Mg8Sn3Ge [Pm-3m] by ML-r²SCANh -> static ε<sub>r</sub> 20.8